Machine-learning estimates, not calculations

{"compound": "Pnnm CaBr2(100) on P-62m CaAgAs(10-10)", "method": "ML-estimated r²SCAN+rVV10", "work per unit area to separate the interface into two free surfaces [J m-2]": 1}
{"compound": "AgMg(110) on CaTiO3(001) (orthorhombic perovskite structure)", "method": "ML-estimated r²SCAN+rVV10", "remark": "this method failed a lab check: a work of adhesion's change between two substrates", "reversible work per unit area to separate the interface into two free surfaces [J m-2]": 1.1}
{"compound": "cubic VN (100)/NaCl-type NdTe (100) interface", "method": "ML-estimated r²SCAN+rVV10", "work per unit area to separate the interface into two free surfaces [J m-2]": 1.1}
{"compound": "cubic Nb3Al2C (110)/CsCl-type LiTl (110) interface", "method": "ML-estimated r²SCAN+rVV10", "work per unit area to separate the interface into two free surfaces [J m-2]": 1.9}
{"compound": "tetragonal BAsO4 (100)/cubic SnTe (100) interface", "method": "ML-estimated r²SCAN+rVV10", "work per unit area to separate the interface into two free surfaces [J m-2]": 0.4}
{"compound": "P6/mmm NbAu2(10-10) on Fd-3m TiW(110) [bcc (110)]", "method": "ML-estimated r²SCAN+rVV10", "work per unit area to separate the interface into two free surfaces [J m-2]": 4.6}
{"compound": "hexagonal Tb (0001)/tetragonal WB (001) interface", "method": "ML-estimated r²SCAN+rVV10", "work per unit area to separate the interface into two free surfaces [J m-2]": 3.8}
{"compound": "Im-3m V(110) on P21/m PbTi3O7(001)", "method": "ML-estimated r²SCAN+rVV10", "remark": "this method failed a lab check: work of separation", "work per unit area to separate the interface into two free surfaces [J m-2]": 3.1}
{"compound": "P-62m CaP(10-10) on P4/nmm SnO(001)", "method": "ML-estimated r²SCAN+rVV10", "work per unit area to separate the interface into two free surfaces [J m-2]": 0.6}
{"compound": "tetragonal WSi2 (101)/rhombohedral BaTiF6 (01-12) interface", "method": "ML-estimated r²SCAN+rVV10", "remark": "this method failed a lab check: work of separation", "work per unit area to separate the interface into two free surfaces [J m-2]": 0.6}
{"compound": "B2 HoRh (110)/orthorhombic W2C (010) interface", "method": "ML-estimated r²SCAN+rVV10", "work per unit area to separate the interface into two free surfaces [J m-2]": 3.9}
{"compound": "tetragonal Sn (110)/rhombohedral LiPb (11-20) interface", "method": "ML-estimated r²SCAN+rVV10", "work per unit area to separate the interface into two free surfaces [J m-2]": 0.9}
{"compound": "M'-GdTaO4 (010)/scheelite-type SrZnF4 (112) interface", "method": "ML-estimated r²SCAN+rVV10", "work per unit area to separate the interface into two free surfaces [J m-2]": 1.5}
{"compound": "tetragonal NbPd3 (101)/tetragonal W5Si3 (101) interface", "method": "ML-estimated r²SCAN+rVV10", "work per unit area to separate the interface into two free surfaces [J m-2]": 4.8}
{"compound": "β-W (110)/cubic Bi4Si3O12 (110) interface", "method": "ML-estimated r²SCAN+rVV10", "remark": "this method failed a lab check: work of separation", "work per unit area to separate the interface into two free surfaces [J m-2]": 2.6}
{"compound": "monoclinic CoGe (001)/orthorhombic FeSe2 (101) interface", "method": "ML-estimated r²SCAN+rVV10", "remark": "this method failed a lab check: work of separation", "work per unit area to separate the interface into two free surfaces [J m-2]": 2}
{"compound": "Cmcm Pd3Te2(110) on Fd-3m Ge(100)", "method": "ML-estimated r²SCAN+rVV10", "remark": "this method failed a lab check: work of separation", "work per unit area to separate the interface into two free surfaces [J m-2]": 1.8}
{"compound": "R-3m Bi4Se3(0001) on Pnma TiSi(001)", "method": "ML-estimated r²SCAN+rVV10", "work per unit area to separate the interface into two free surfaces [J m-2]": 0.9}
{"compound": "orthorhombic PtSi (101)/orthorhombic Ag2BaSnS4 (100) interface", "method": "ML-estimated r²SCAN+rVV10", "remark": "this method failed a lab check: work of separation", "work per unit area to separate the interface into two free surfaces [J m-2]": 1.1}
{"compound": "tetragonal TiAl (001)/rhombohedral Sb (0001) interface", "method": "ML-estimated r²SCAN+rVV10", "work per unit area to separate the interface into two free surfaces [J m-2]": 2.3}
{"compound": "tetragonal HfSiS (001)/α-W (100) interface", "method": "ML-estimated r²SCAN+rVV10", "work per unit area to separate the interface into two free surfaces [J m-2]": 2.5}
{"compound": "cubic SrTl (110)/cubic SrHg (110) interface", "method": "ML-estimated r²SCAN+rVV10", "work per unit area to separate the interface into two free surfaces [J m-2]": 1.4}
{"compound": "R-3m As(0001) on Pna21 MgSiN2(100)", "method": "ML-estimated r²SCAN+rVV10", "remark": "this method failed a lab check: work of separation", "work per unit area to separate the interface into two free surfaces [J m-2]": 0.7}
{"compound": "perovskite Ti3AlN (110)/B2 TiRe (100) interface", "method": "ML-estimated r²SCAN+rVV10", "work per unit area to separate the interface into two free surfaces [J m-2]": 5.9}